{"formula": "Sr2(O2)F2", "sg": "C2/m", "case": "(11-2) surface", "xc": "ML-r²SCAN+rVV10", "surface formation energy [J/m2]": 0.6}
{"formula": "a-Al12.9La10.8Ta8.3Si3.9O64.1", "xc": "an ML model of a learned potential", "mass density [g/cm3]": 5.4}
{"formula": "HgPtO3", "sg": "R3c", "xc": "ML-r²SCAN", "electron effective mass m* [m0]": 0.5}
{"formula": "BaAgScS3", "sg": "#44", "case": "temperature: 300", "xc": "ML-r²SCAN", "κ_L (avg., isotopically pure, 300 K, r2SCAN-BTE) [W m⁻¹ K⁻¹]": 1.4}